| formula | theory | unrelaxed work of separation [J/m²] |
|---|---|---|
| single-layer BiOI/Cd(10-10) | ML-r²SCAN+rVV10 | 0.30 |
| single-layer Sb2Te3/Bi(01-12) | ML-r²SCAN+rVV10 | 0.36 |
| single-layer MoSi2N4/NbC(100) | ML-r²SCAN+rVV10 | 0.46 |
| single-layer Bi2Te3/Td-MoTe2 | ML-r²SCAN+rVV10 | 0.25 |
| monolayer GaSe on NiSi2(110) | ML-r²SCAN+rVV10 | 0.33 |
| single-layer MoTe2/Tl(0001) | ML-r²SCAN+rVV10 | 0.48 |
| single-layer WSi2N4/VSe2 | ML-r²SCAN+rVV10 | 0.31 |
| single-layer WS2/Cr(100) | ML-r²SCAN+rVV10 | 2.28 |